Machine-learning estimates, not calculations

compound	space group	case	functional	remark	result
quartz (SiO2)	P3_221	beryllium-bromine pair (Be_Si–Br_O)	ML-estimated HSE06	shallow levels aren't counted	acceptor ionization energy (−/0) 2.2 eV
4H-SiC	-	palladium-scandium pair (Pd_C–Sc_Si)	ML-predicted HSE06	shallow levels aren't counted	(2+/3+) triple donor level above the valence band 0.27 eV
anatase TiO2	I4_1/amd	iron-chromium pair (Fe_Ti–Cr_i)	ML-HSE06	shallow levels aren't counted	(3+/6+) transition level above the valence band 1.12 eV
2H-WS2	-	lithium-molybdenum pair (Li_W–Mo_W)	ML-estimated HSE06	shallow levels aren't counted	(3−/2−) triple acceptor level above the valence band 1.11 eV
hexagonal La2O3	-	potassium-sodium pair (K_i–Na_i)	estimated HSE06	shallow levels aren't counted	(0/2+) transition level above the valence band 4.95 eV
HfSiO4	I41/amd	Cu on Si's site next to interstitial H	ML-predicted HSE06	shallow levels aren't counted	(0/+) donor level above the valence band 1.01 eV
GaN	-	carbon-oxygen pair (C_Ga–O_i)	ML-estimated HSE06	shallow levels aren't counted	(−/+) transition level above the valence band 2.1 eV
sapphire (Al2O3)	-	tungsten-yttrium pair (W_Al–Y_Al)	estimated HSE06	shallow levels aren't counted	(2−/−) double acceptor level above the valence band 7.24 eV
quartz-type GeO2	-	copper-fluorine pair (Cu_Ge–F_i)	ML-HSE06	shallow levels aren't counted	(4−/3−) transition level above the valence band 4.57 eV
wurtzite BeO	P6_3mc	lithium-tantalum pair (Li_Be–Ta_Be)	estimated HSE06	shallow levels aren't counted	(2−/−) double acceptor level above the valence band 8.14 eV
beta-Si3N4	-	hafnium-sulfur pair (Hf_Si–S_N)	estimated HSE06	shallow levels aren't counted	(3−/2−) triple acceptor level above the valence band 5.37 eV
monoclinic ZrO2	P21/c	Zr on O's site next to interstitial Cu	ML-estimated HSE06	shallow levels aren't counted	acceptor ionization energy (−/0) 4.35 eV
2H-WSe2	-	manganese-fluorine pair (Mn_W–F_i)	surrogate HSE06	shallow levels aren't counted	(2−/−) double acceptor level above the valence band 1.44 eV
Si	-	hydrogen-manganese pair (H_i–Mn_i)	ML-estimated HSE06	shallow levels aren't counted	(0/+) donor level above the valence band 0.67 eV
HfO2	Pca2_1	silicon-tellurium pair (Si_O–Te_O)	ML-HSE06	shallow levels aren't counted	(6+/8+) transition level above the valence band 0.89 eV
HfZrO4	Pc	calcium-iron pair (Ca_Hf–Fe_Zr), ordered mixed crystal	ML-predicted HSE06	shallow levels aren't counted	acceptor ionization energy (−/0) 1.07 eV
sinoite (Si2N2O)	-	cadmium-vacancy pair (Cd_Si–V_N)	estimated HSE06	shallow levels aren't counted	(+/2+) double donor level above the valence band 0.48 eV
ZnO	-	silver-potassium pair (Ag_Zn–K_i)	ML-estimated HSE06	shallow levels aren't counted	(0/+) donor level above the valence band 0.66 eV
beta-Ga2O3	C2/m	phosphorus-oxygen pair (P_O–O_i)	ML-estimated HSE06	shallow levels aren't counted	(3−/−) transition level above the valence band 3.92 eV
AlN	-	germanium-manganese pair (Ge_Al–Mn_Al)	surrogate HSE06	shallow levels aren't counted	(0/+) donor level above the valence band 1.75 eV
zircon-type ZrSiO4	-	oxygen-tin pair (O_Zr–Sn_Zr)	ML-HSE06	shallow levels aren't counted	(+/2+) double donor level above the valence band 0.87 eV
2H-MoS2	P6_3/mmc	bromine-carbon pair (Br_S–C_S)	ML-estimated HSE06	shallow levels aren't counted	(0/+) donor level above the valence band 0.2 eV
cubic BAs	F-43m	carbon-indium pair (C_As–In_B)	estimated HSE06	shallow levels aren't counted	acceptor ionization energy (−/0) 0.12 eV
MgO	Fm-3m	vacancy of Mg next to interstitial Cu	estimated HSE06	shallow levels aren't counted	(+/2+) double donor level above the valence band 0.08 eV
c-In2O3	-	vacancy-lithium pair (V_O–Li_i)	surrogate HSE06	shallow levels aren't counted	(2+/3+) triple donor level above the valence band 2.25 eV
InGaZnO4	P2/m	boron-beryllium pair (B_Ga–Be_Ga), ordered mixed crystal	surrogate HSE06	shallow levels aren't counted	(+/2+) double donor level above the valence band 0.01 eV
zinc-blende ZnS	F-43m	scandium-titanium pair (Sc_Zn–Ti_Zn)	estimated HSE06	shallow levels aren't counted	(2+/3+) triple donor level above the valence band 0.91 eV
AlAs	-	fluorine-zinc pair (F_As–Zn_Al)	ML-predicted HSE06	shallow levels aren't counted	(−/+) transition level above the valence band 1.38 eV
GaAs	-	aluminum-beryllium pair (Al_Ga–Be_i)	ML-HSE06	shallow levels aren't counted	(0/2+) transition level above the valence band 0.98 eV
Ge	-	lithium-lithium pair (Li_i–Li_i)	ML-estimated HSE06	shallow levels aren't counted	(0/2+) transition level above the valence band 0.63 eV
C	Fd-3m	vacancy of C next to interstitial Fe	ML-HSE06	shallow levels aren't counted	(0/+) donor level above the valence band 1.6 eV
hexagonal BN	-	Cu on B's site next to La on B's site	surrogate HSE06	shallow levels aren't counted	(2−/−) double acceptor level above the valence band 3.5 eV